# Neural-network predictions for known or invented materials (not calculations)

With ML-DFT-HSE06, we obtain for Ba on K's site in K2AuP (space group Cmcm) (remark: further charges may be stable) a transition level above valence band (+1/0) of 1.47 eV. With ML-DFT-HSE06, we obtain for niobium incorporated on the hafnium sublattice (Nb_Hf) in ordered Hf0.875Zr0.125O2 (space group P1, No. 1) (remark: further charges may be stable) a transition level above valence band (+1/0) of 3.68 eV. With ML-DFT-HSE06, we obtain for chlorine incorporated on the sulfur sublattice (Cl_S) in BiAgS2 (space group P2_1/m, No. 11) (remark: further charges may be stable) a transition level above valence band (+1/0) of 1.34 eV. With ML-DFT-HSE06, we obtain for S on N's site in AlN (space group Fm-3m) (remark: further charges may be stable) a transition level above valence band (+1/0) of 5.66 eV. Calculations on a thallium antisite on the selenium site (Tl_Se) in Tl3B3Se10 (space group P-1, No. 2) with ML-r2SCAN with HSE06 band edges (remark: further charges may be stable) yield a transition level above valence band (+1/0) of 0.98 eV. With ML-DFT-HSE06, we obtain for bromine incorporated on the sulfur sublattice (Br_S) in GaCd2AgS4 (space group I-42m, No. 121) (remark: further charges may be stable) a transition level above valence band (+1/0) of 2.12 eV. With ML-DFT-HSE06, we obtain for copper incorporated on the zinc sublattice (Cu_Zn) in ordered Zn0.5Mg0.5Cl2 (space group Cmc2_1, No. 36) (remark: further charges may be stable) a transition level above valence band (+1/0) of 0.34 eV. Calculations on chlorine incorporated on the sulfur sublattice (Cl_S) in SiS2 (space group Ibam, No. 72) with ML-DD-RSH-CAM (remark: further charges may be stable) yield a transition level above valence band (+1/0) of 2.67 eV. Calculations on indium incorporated on the tin sublattice (In_Sn) in SnBiSbO6 (space group P-31c, No. 163) with ML-DFT-HSE06 (remark: further charges may be stable) yield a transition level above valence band (+1/0) of 0.01 eV. With ML-DFT-HSE06, we obtain for an oxygen interstitial (O_i) in CrFeBa2O5 (space group Pmc2_1, No. 26) (remark: further charges may be stable) a transition level above valence band (+1/0) of 0.46 eV. Calculations on Zr on Y's site in YSc3O6 (space group P21/m) with ML-DD-RSH-CAM (remark: further charges may be stable) yield a transition level above valence band (+1/0) of 5.02 eV. Calculations on titanium incorporated on the gallium sublattice (Ti_Ga) in Ga2MgBa2P4 (space group C2/m, No. 12) with ML-r2SCAN with HSE06 band edges (remark: further charges may be stable) yield a transition level above valence band (+1/0) of 0.63 eV. With ML-DFT-HSE06, we obtain for Mg on Y's site in Cs2NdYTe4 (space group P2/m) (remark: further charges may be stable; 4f levels left out) a transition level above valence band (+1/0) of 0.22 eV. Calculations on Cd on S's site in CdS (space group F-43m) with ML-r2SCAN+rVV10 with HSE06 band edges (remark: further charges may be stable) yield a transition level above valence band (+1/0) of 1.83 eV. With ML-r2SCAN with HSE06 band edges, we obtain for Sn on In's site in YInO3 (space group P63cm) (remark: further charges may be stable) a transition level above valence band (+1/0) of 3.40 eV. With ML-r2SCAN with HSE06 band edges, we obtain for an oxygen interstitial (O_i) in Nb2HfO7 (space group Pa-3, No. 205) (remark: further charges may be stable) a transition level above valence band (+1/0) of 1.50 eV. Calculations on aluminum incorporated on the silicon sublattice (Al_Si) in low-BaSi2O5 with ML-DFT-HSE06 (remark: further charges may be stable) yield a transition level above valence band (+1/0) of 0.20 eV. Calculations on interstitial H in Na4ThMo4O16 (space group C2/c) with ML-DFT-HSE06 (remark: further charges may be stable) yield a transition level above valence band (+1/0) of 3.77 eV. Calculations on Si on Li's site in Li5TaO5 (space group C2/m) with ML-r2SCAN with HSE06 band edges (remark: further charges may be stable) yield a transition level above valence band (+1/0) of 4.58 eV. With ML-r2SCAN with HSE06 band edges, we obtain for B on Lu's site in LuBiO3 (space group Pnma) (remark: further charges may be stable) a transition level above valence band (+1/0) of 0.59 eV. With ML-DD-RSH-CAM, we obtain for tungsten incorporated on the niobium sublattice (W_Nb) in Nb2Ca4O9 (space group P2_1/c, No. 14) (remark: further charges may be stable) a transition level above valence band (+1/0) of 4.70 eV. With ML-DD-RSH-CAM, we obtain for a titanium antisite on the nickel site (Ti_Ni) in TiNiO3 (space group P4mm, No. 99) (remark: further charges may be stable) a transition level above valence band (+1/0) of 3.93 eV. Calculations on Au on Tl's site in Tl2(BO3)Cl (space group P321) with ML-r2SCAN with HSE06 band edges (remark: further charges may be stable) yield a transition level above valence band (+1/0) of 0.91 eV. Calculations on interstitial Li in RbCu2VS4 (space group Ama2) with ML-DFT-HSE06 (remark: further charges may be stable) yield a transition level above valence band (+1/0) of 1.32 eV.